Crystal	Space group	Method	Energy of formation [eV/atom]
Ba3GeO5	No. 130	ML-r²SCAN	-2.74